# Surrogate-model predictions (not simulated directly)

[ML-r²SCAN+rVV10] hexagonal NH4MgBr3 (No. 173): hole effective mass mp* = 2.99 m0
[ML-r2SCAN] tetragonal BaSrIn2Se5 (No. 140): hole effective mass mp* = 0.86 m0
[ML-r²SCAN+rVV10] Li3SbS3 (R3c): hole effective mass mp* = 1.68 m0
[ML-r²SCAN+rVV10] triclinic Li6Tl3V2Se4S8F (No. 2): hole effective mass mp* = 1.75 m0